A dilute Ca solute in Au (Fm-3m) was studied in ML-DFT-r2SCAN, where its solution enthalpy referenced to the pure solute element equals -2.10 eV. Within ML-r2SCAN with HSE06's shift, amorphous germanium-antimony-tellurium-selenium (10 at.% Ge, 8 at.% Sb, 14 at.% Te and 68 at.% Se) (remark: a learned potential made the glass; this method failed a lab check) is found to have an estimated optical band gap Eg from the Tauc plot of 1.20 eV. A neutral oxygen vacancy defect in As2Hf2O9 (Cmce, orthorhombic) (oxygen-rich environment) was studied in ML-DFT-r2SCAN, where its energy of formation equals 2.35 eV. Within ML-DFT-HSE06, a hydrogen interstitial in Ga2O3 (R-3c, rhombohedral) (remark: further charges may be stable) is found to have a donor level (1+/0) above Ev of 4.60 eV. Within ML-DFT-r2SCAN, AgGe2O7Zr (C2, monoclinic) is found to have a hole mass of 5.5 m0. a (110)-oriented MnRh surface (Cmmm, orthorhombic) was studied in ML-DFT-r2SCAN, where its γ_surf equals 2.19 J m⁻². Within ML-PBEsol with spin–orbit coupling, B6Dy2Re (Pbam, orthorhombic) is found to have a room-temperature resistivity of 60 μΩ·cm. Within ML-r2SCAN with HSE06 band edges, Ta2Si on BAs(001) (remark: this method failed a lab check) is found to have an electron Schottky barrier of 1.18 eV. Within ML-DFT-r2SCAN, O24Sn2Ti7Zr3 (P-4m2, tetragonal) is found to have an average electron effective mass of 1.42 m0. amorphous tin-gallium-antimony-selenium (46 at.% Sn, 23 at.% Ga, 24 at.% Sb and 7 at.% Se) was studied in ML-DFT-r2SCAN (remark: a learned potential made the glass), where its static relative permittivity equals 27.3. a (10-10)-oriented CuLa6Sn2 surface (P-62m, hexagonal) was studied in an ML model of the study of adsorption in HSE06 (starting from r2SCAN's structures), where its HSE06 ΔE_ads(O) equals -3.45 eV. BeH7InK2 (R3, rhombohedral) was studied in ML-DFT-r2SCAN, where its static relative permittivity equals 6.9.